Learned estimates of DFT results:

Compound  Symmetry  Case  Functional  Remark  Result
Nb<sub>3</sub>Te–ZnS(110) interface  -  -  ML-r²SCAN  -  areal energy density of the interface 0.5 J m-2
amorphous Si<sub>0.44</sub>Y<sub>0.42</sub>Mg<sub>0.14</sub>O<sub>1.46</sub>N<sub>0.13</sub>  -  -  ML-HSE06  a learned potential made the glass  predicted band gap (tail states included) 4.9 eV
amorphous Nb77Al19Ti4 oxide  -  -  ML-r²SCAN+rVV10  a learned potential made the glass  Young's modulus of elasticity 74 GPa
tetragonal FePt(101)/rhombohedral GeTe(11-20) interface, fit 2  -  -  ML-r²SCAN+rVV10 with HSE06 band edges  this method failed a lab check  barrier height Φ<sub>Bn</sub> 0.5 eV
amorphous Si71Sr29 oxynitride with 11% N  -  -  ML-r²SCAN  a learned potential made the glass  formation energy E<sub>f</sub> -2.8 eV/atom
monoclinic Zr(B<sub>2</sub>O<sub>4</sub>)(OH)<sub>2</sub>  C2/c  -  ML-r²SCAN  -  m<sub>e</sub>* 3 m_0
Mn<sub>3</sub>Mo–a-Al<sub>2</sub>O<sub>3</sub> interface  -  -  ML-r²SCAN  a learned potential made the glass; this method failed a lab check  effective work function of the metal on the dielectric 4.1 eV
orthorhombic indium orthophosphate (InPO<sub>4</sub>)  Pmn2<sub>1</sub>  O vacancy (v<sub>O</sub>) diffusion, ion charge: -2, path: the easiest  ML-r²SCAN on a learned potential's paths  -  migration barrier E<sub>m</sub> 0.9 eV